At the ML-DFT-r2SCAN level, LaNi5Si2 in Immm shows a predicted band gap of 0.00 eV.
According to an ML model of the study of adsorption in HSE06+D4 (starting from r2SCAN's structures), a Ba2Pa2O7(010) slab in Cmcm, No. 63 has an adsorption energy of OH by HSE06+D4 of 1.79 eV.
According to ML-DFT-r2SCAN, a HoIn3CoSn(110) slab in P4/mbm, No. 127 has a surface energy of 0.89 J/m2.
At the ML-r2SCAN+rVV10 level, the tetragonal Ta2Se(001)/tetragonal BaSrTi2O6(100) [perovskite (110)] interface (remark: this method failed a lab check) shows a work of separation of 0.44 J/m².
At the ML-HSEsol level, NaCl-type cadmium selenide shows an energy of formation of -0.65 eV/atom.
According to ML-r2SCAN and r2SCAN+rVV10, Sb3AsSe6 in P2_1/m, No. 11 has an electronic permittivity of 16.4.
At the ML-DFT-r2SCAN level, PdAlZn2 in P4/mmm, No. 123 shows a plasma frequency of 7.51 eV.
At the ML-r2SCAN+rVV10 level, WO3(−101) with a CoAl(110) overlayer (remark: this method failed a lab check) shows a work of separation of 0.92 J/m².
At the ML-r2SCAN+U and HSE06 level, TiNi2O6 in Cm shows a static permittivity of 18.8.
At the ML-DD-RSH-CAM level, O(i) in Zn(NH3)TiO3 in Pna2_1, No. 33 (remark: further charges may be stable) shows a transition level above valence band (+1/0) of 2.34 eV.
According to ML-HSE06+SOC, the interface of Ga0.4375In0.5625As with In0.1875Al0.8125As0.6875Sb0.3125, (001) orientation, at the in-plane lattice constant of GaSb (remark: this method failed a lab check) has a hole barrier from the first layer into the second of 0.12 eV.
According to ML-DFT-r2SCAN, PdSn on a Si(001) substrate, with Ge segregated at the interface has an interface energy of 0.82 J/m².